Rough figures, taken from calculations and perturbed at random

β-Si3N4, complex of Mg at a site normally held by Si and a single C atom replacing Si at nearest-neighbour separation by approximate HSE06 -> 0/-1 level below the conduction band minimum 3.98 eV
wurtzite GaN, nearest-neighbour configuration of In at a site normally held by Ga and a vacant N site by approximate HSE06 -> binding energy (positive if they attract) (In_Ga(0) + v_N(0) → In_Ga–v_N(0)) 1.17 eV
2H-WSe2 (P63/mmc), Cl-on-Se substitution immediately neighbouring a single H interstitial by approximate HSE06 -> binding energy (positive if they attract) (Fermi level at mid-gap) -0.28 eV
monoclinic HfO2, first-neighbour pair formed by one Sn atom in place of a host Hf atom and one F atom in an interstitial position by approximate HSE06 (remark: Sn_Hf–F_i(+1) can rearrange into a lower defect; Sn_Hf–F_i(+1) is lower with its parts further apart; Sn_Hf–F_i can rearrange into a lower defect) -> transition level below conduction band (+1/0) 4.97 eV
rutile TiO2 (P42/mnm), gallium substituting for titanium paired with magnesium replacing a titanium atom by approximate HSE06 (remark: sensitive to the host's soft mode; the host may rearrange around Ga_Ti–Mg_Ti(+2); Ga_Ti–Mg_Ti(0) may not be converged) -> thermodynamic +2/0 level above the valence band 0.24 eV
cubic Y2O3, nearest-neighbor pair of a missing O atom and substitutional Zr on the Y sublattice by approximate HSE06 -> association energy for Zr_Y(-1) + v_O(0) → Zr_Y–v_O(-1) 0.45 eV
m-ZrO2, nearest-neighbour pair of Nb substituting for Zr and a single C atom replacing O by approximate HSE06 -> binding energy (positive if they attract) (C_O(-2) + Nb_Zr(+1) → C_O–Nb_Zr(-1)) 1.46 eV
alpha-Al2O3 (R-3c), Zr at an Al site next to a H_i interstitial by approximate HSE06 -> binding energy of the 0 complex 2.64 eV
BN, interstitial Ti atom in the +2 charge state, zinc-blende by approximate r2SCAN -> activation energy for migration (in all three dimensions) 0.88 eV
zircon, ZrSiO4, +1 state of Br_int by approximate r2SCAN -> kinetic barrier to long-range diffusion (along [0 0 1]) 0.63 eV
zinc-blende CdTe, Pt in interstitial configuration [0] by approximate r2SCAN -> migration barrier (in all three dimensions) 0.29 eV
wurtzite ZnO, substitutional N on the O site adjacent to the Zn monovacancy by approximate HSE06 (remark: N_O–v_Zn can rearrange into a lower defect) -> binding energy, neutral complex from neutral partners 2.26 eV
SnO2 (P42/mnm), migration of interstitial Cl, rutile, charge +1 by approximate r2SCAN -> diffusion barrier (along [0 0 1]) 0.83 eV
monoclinic Ga2O3, vacancy of Ga next to interstitial H by approximate HSE06 (remark: the host may rearrange around v_Ga–H_i(+1); v_Ga–H_i can rearrange into a lower defect) -> transition level above valence band (+1/-1) 1.49 eV
wurtzite AlN, Ge_Al substitutional defect as a nearest neighbour of the Li_Al substitutional defect by approximate HSE06 -> transition level above valence band (+1/0) 0.36 eV
CaF2 (Fm-3m), one La atom in place of a host Ca atom directly beside La at a site normally held by Ca by approximate HSE06 -> binding energy for La_Ca(+1) + La_Ca(+1) → La_Ca–La_Ca(+2) -0.49 eV
tetragonal SrTiO3, complex of the Na_Sr substitutional defect and Al occupying one Ti site at nearest-neighbour separation by approximate HSE06 (remark: sensitive to the host's soft mode; the perfect host can distort, which the reference lacks; the host may rearrange around Al_Ti–Na_Sr(0)) -> binding energy (positive if they attract) (Al_Ti(+1) + Na_Sr(-1) → Al_Ti–Na_Sr(0)) 0.85 eV
4H-SiC, substitutional B on the C sublattice paired with P on the C site by approximate HSE06 -> +1/0 ionization level above the VBM 0.23 eV
2H-MoS2, O_S-Ti_Mo pair by approximate HSE06 -> transition level above valence band (-1/-2) 0.78 eV
zinc-blende InP, S occupying one P site immediately neighbouring the Se_P substitutional defect by approximate HSE06 -> binding energy (positive if they attract) (S_P(+1) + Se_P(+1) → S_P–Se_P(+2)) -0.17 eV
hexagonal La2O3, Sr_La substitution beside Al at a La site by approximate HSE06 (remark: the host may rearrange around Al_La–Sr_La(+1)) -> binding energy (positive if they attract) (Al_La(+1) + Sr_La(0) → Al_La–Sr_La(+1)) 0.1 eV
Hf0.5Zr0.5O2 in hafnia's polar orthorhombic form, with Hf and Zr in alternate (001) planes, Ta_Hf-H_i pair by approximate HSE06 (remark: some electrons of Ta_Hf–H_i(-3) may be the host's own) -> binding energy (positive if they attract) (Ta_Hf(-2) + H_i(-1) → Ta_Hf–H_i(-3)) 0.75 eV
zinc-blende AlAs, nearest-neighbour configuration of an extra H atom between lattice sites and the Te_As substitutional defect by approximate HSE06 (remark: Te_As–H_i(+2) is lower with its parts further apart) -> fixed-charge binding energy for Te_As(+1) + H_i(+1) → Te_As–H_i(+2) -0.28 eV
WC-type TaN, B_int by approximate r2SCAN -> migration enthalpy (within the (0 0 1) plane) 0.21 eV
YOF (R-3m), S migration by the interstitial mechanism, rhombohedral, charge -2 by approximate r2SCAN (remark: In r2SCAN a form with the displaced host atom further from the guest, or the host further rearranged, lies up to 0.2 eV below the lowest compact form) -> rate-limiting migration barrier (within the (0 0 1) plane) 0.71 eV
zinc-blende SiGe, complex of B on the Si site and a missing Si atom, an ordered alloy by approximate HSE06 (remark: B_Si–v_Si can rearrange into a lower defect) -> ε(-1/-2) above the valence band maximum 1.39 eV
hafnon, HfSiO4, vacancy of Hf next to interstitial H by approximate HSE06 (remark: the host may rearrange around v_Hf–H_i(+2); the host may rearrange around v_Hf–H_i(+1)) -> ε(+2/+1) referenced to the valence band edge 0.46 eV
InGaZnO4 (P2/m), nearest-neighbor pair of magnesium in place of one zinc atom and gallium at a zinc site, an ordered alloy by approximate HSE06 -> binding energy (positive if they attract) (between neutral defects) -0.24 eV
α-quartz GeO2 (P3121), P substituting for Ge and the V_Ge defect on neighbouring sites by approximate HSE06 (remark: the host may rearrange around P_Ge–v_Ge(+1); P_Ge–v_Ge can rearrange into a lower defect; v_Ge can rearrange into a lower defect) -> binding energy associated with P_Ge(+1) + v_Ge(0) → P_Ge–v_Ge(+1) 1.4 eV
wurtzite BeO, vacancy of O next to interstitial H by approximate HSE06 (remark: the atom fills the vacancy) -> binding energy (positive if they attract) (v_O(0) + H_i(+1) → v_O–H_i(+1)) 3.4 eV
bcc W, Ni_W + V_W complex by approximate r2SCAN -> energy barrier for diffusion (excluding formation) (in all three dimensions) 1.57 eV
orthorhombic Si2N2O, fluorine in place of one oxygen atom paired with substitutional nitrogen on the oxygen sublattice by approximate HSE06 (remark: F_O–N_O(-2) has rearranged away from the named sites) -> charge-conserving binding energy for F_O(-1) + N_O(-1) → F_O–N_O(-2) -0.61 eV